ML estimates for known or invented materials (not calculations).

compound & space group & case & method & ionization energy [eV] \\
\hline
MgZn$_2$P$_2$ & P$\bar{3}$m1 & (10$\bar{1}$2)-oriented surface & ML-r²SCAN & 4.5 \\
MgBi$_3$SbO$_8$ & R$\bar{3}$m & (10$\bar{1}$4)-oriented surface & ML-r²SCAN & 5.5 \\
Ba$_2$PdC$_4$ & I4/mmm & (1 1 0)-oriented surface & ML-r²SCAN & 3.6 \\
TlAuS & I4/m & (3 0 1)-oriented surface & ML-r2SCAN+rVV10 & 4.9 \\